Surrogate-model predictions

* F-43m BeS(100) on P63/mmc InSe(0001): estimated r²SCAN+rVV10 work of separation 0.3 J m-2
* Ta2Te3(20-1) [C2/m] grown on Cr3Si(100) [Pm-3n]: estimated r²SCAN+rVV10 work of separation 1.4 J m-2
* BaPd(010) [Cmcm] grown on NiMnSb(100) [F-43m]: estimated r²SCAN+rVV10 work of separation 1.6 J m-2
* LuIr2(110) [Fd-3m] grown on Zn2PN3(100) [Cmc21]: estimated r²SCAN+rVV10 (remark: this method failed a lab check: work of separation) work of separation 2.4 J m-2
* Pbam Y4C5(010) on I41/a CaZnF4(112): estimated r²SCAN+rVV10 (remark: this method failed a lab check: work of separation) work of separation 1.7 J m-2
* Ag2F(10-10) [P-3m1] grown on BaZrO3(100) [Pm-3m]: estimated r²SCAN+rVV10 (remark: this method failed a lab check: work of separation) work of separation 1.5 J m-2
* PdGa(111) [P213] grown on BaSiF6(11-20) [R-3m]: estimated r²SCAN+rVV10 (remark: this method failed a lab check: work of separation) work of separation 0.3 J m-2
* Pm-3m PdCu3(100) on R-3c LaAlO3(11-20): estimated r²SCAN+rVV10 (remark: this method failed a lab check: work of separation) work of separation 1.3 J m-2
* PtSe2(0001) [P-3m1] grown on YCo5(0001) [P6/mmm]: estimated r²SCAN+rVV10 work of separation 2 J m-2
* Ni3Si(100) [Pm-3m] grown on Ti(10-11) [P63/mmc]: estimated r²SCAN+rVV10 work of separation 5.4 J m-2
* ZrSi2(010) [Cmcm] grown on LaRu2(110) [Fd-3m]: estimated r²SCAN+rVV10 work of separation 4.8 J m-2
* P4/mbm V3B2(110) on R-3m RbTbSe2(10-14): estimated r²SCAN+rVV10 (remark: this method failed a lab check: work of separation) work of separation 1.8 J m-2
* NbP(101) [I41md] grown on ZrRu(100) [Pm-3m]: estimated r²SCAN+rVV10 work of separation 4.4 J m-2
* NdPt2(110) [Fd-3m] grown on NaMgF3(001) [Pnma]: estimated r²SCAN+rVV10 (remark: this method failed a lab check: work of separation) work of separation 1.1 J m-2
* Fm-3m ThSe(100) on Pnma SnSe(100): estimated r²SCAN+rVV10 (remark: this method failed a lab check: work of separation) work of separation 0.7 J m-2
* Pnma Ni2Si(001) on P42/n Nb3Si(110): estimated r²SCAN+rVV10 work of separation 4.7 J m-2
* TiB2(10-12) [P6/mmm] grown on RhSi(110) [P213]: estimated r²SCAN+rVV10 work of separation 3.6 J m-2
* Rh2P(110) [Fm-3m] grown on TaB(001) [Cmcm]: estimated r²SCAN+rVV10 work of separation 4 J m-2
* Ag(110) [Fm-3m] grown on NaAlF4(010) [Cmcm]: estimated r²SCAN+rVV10 (remark: this method failed a lab check: work of separation) work of separation 0.3 J m-2
* Rb2HgO2(101) [I4/mmm] grown on Sm2O2S(01-11) [P-3m1]: estimated r²SCAN+rVV10 work of separation 0.7 J m-2
* YNi2(110) [Fd-3m] grown on La2O2Se(0001) [P-3m1]: estimated r²SCAN+rVV10 (remark: this method failed a lab check: work of separation) work of separation 1.8 J m-2
* Immm V3B4(110) on P-6m2 MoP(10-11): estimated r²SCAN+rVV10 work of separation 3.8 J m-2
* CaHCl(001) [P4/nmm] grown on SrCuAs(10-10) [P63/mmc]: estimated r²SCAN+rVV10 work of separation 0.3 J m-2
* I4/mmm TiAl3(001) on Pm-3m VRh3(100): estimated r²SCAN+rVV10 work of separation 6 J m-2
* TaGe2(10-11) [P6222] grown on Fe2O3(01-12) [R-3c]: estimated r²SCAN+rVV10 (remark: this method failed a lab check: work of separation) work of separation 1.6 J m-2
* Au(100) [Fm-3m] grown on HoTl(111) [Pm-3m]: estimated r²SCAN+rVV10 work of separation 2.7 J m-2
* Pt(111) [Fm-3m] grown on Ta2C(0001) [P-3m1]: estimated r²SCAN+rVV10 work of separation 6.2 J m-2
* Rh(100) [Fm-3m] grown on BaTe(100) [Fm-3m]: estimated r²SCAN+rVV10 (remark: this method failed a lab check: work of separation) work of separation 1.7 J m-2
* Co2Al9(001) [P21/c] grown on NbP(101) [I41md]: estimated r²SCAN+rVV10 work of separation 3.2 J m-2
* HfN(100) [Fm-3m] grown on Sr4P2O(001) [I4/mmm]: estimated r²SCAN+rVV10 (remark: this method failed a lab check: work of separation) work of separation 0.8 J m-2
* ThOTe(001) [P4/nmm] grown on Ba2ZrO4(001) [I4/mmm]: estimated r²SCAN+rVV10 work of separation 0.4 J m-2
* TiC(100) [Fm-3m] grown on CoGe(100) [C2/m]: estimated r²SCAN+rVV10 work of separation 2.4 J m-2